# A fitted model's guesses

| Crystal | Symmetry | Method | Electronic polarisability [Å³ per formula unit] |
|---|---|---|---|
| Ag2 Mg1 O2 Se2 Si1 | Fmm2 | ML-HSE06 | 20.2 |
| CsHoSiSe7S6 | Pmmm | ML-r2SCAN and r2SCAN+rVV10 | 62.2 |
| Cu2 Dy1 Gd1 S7 Sr2 | Ima2 | ML-r2SCAN and HSE06 | 43.9 |
| NiTi2O5 | C2/c | ML-r2SCAN and HSE06 | 11.6 |
| Al2 S2 Se2 Zn1 | Pm | ML-r2SCAN | 22.7 |
| Ba1 S4 Y2 | Pnma | ML-r2SCAN and r2SCAN+rVV10 | 25.1 |
| Be2SnO4 | Cmmm | ML-r2SCAN | 7.1 |
| B5 Ca3 Nd3 O15 | P63mc | ML-r2SCAN | 32.5 |
| NbCoMoO8 | Pmma | ML-r2SCAN+U+rVV10 and HSE06 | 20.6 |
| Ca2 Se3 Sr1 | Immm | ML-r2SCAN and r2SCAN+rVV10 | 22.4 |
| Ba3 Cr1 O6 Rh1 | R-3c | ML-r2SCAN | 22.2 |
| As2 Ba1 Ge1 O8 | C2/m | ML-HSE06 | 16.0 |
| Be1 Hg4 S5 | I-4m2 | ML-HSE06 | 37.6 |
| Ca1 O4 Y2 | Pnma | ML-HSE06 | 11.0 |
| As1 Ba2 O10 Ta1 U1 | C2/c | ML-HSE06 | 24.5 |
| Ba1 O4 Sr3 | Cmmm | ML-r2SCAN | 16.0 |
| As3 Mn1 O12 Ti2 | R-3c | ML-HSE06 | 30.5 |
| La3N2F3 | C2/m | ML-r2SCAN and HSE06 | 16.9 |
| Co1 Mg2 O6 Sb1 | P21/c | ML-HSE06 | 12.7 |
| C2 Ca1 Cr1 O6 | C2/c | ML-HSE06 | 10.1 |
| O1 Se1 Sr2 | Pmn21 | ML-r2SCAN and r2SCAN+rVV10 | 11.9 |
| CdHg2TeS2 | R-3m | ML-HSE06 | 27.6 |
| LiAsWO6 | P-421m | ML-r2SCAN | 11.6 |
| F6 Na2 Tl1 V1 | Pbca | ML-r2SCAN+U and HSE06 | 11.1 |
| NdVO4 (neodymium vanadate) | C2/c | ML-HSE06 | 9.6 |
| SeS (selenium monosulfide) | P1 | ML-r2SCAN and r2SCAN+rVV10 | 8.7 |
| Ba2 La1 O6 Ru1 | C2/m | ML-r2SCAN and HSE06 | 21.5 |
| AgAuCl4 (silver tetrachloroaurate) | I4/mcm | ML-r2SCAN | 19.5 |
| La4 Mg1 O10 | P21212 | ML-r2SCAN | 25.8 |
| Ca2Ni3O8 | R-3m | ML-r2SCAN+U+rVV10 and HSE06 | 22.2 |
| Bi1 Co2 F9 | C2 | ML-HSE06 | 15.8 |
| WN2 (tungsten dinitride) | P63/mmc | ML-r2SCAN | 5.07 |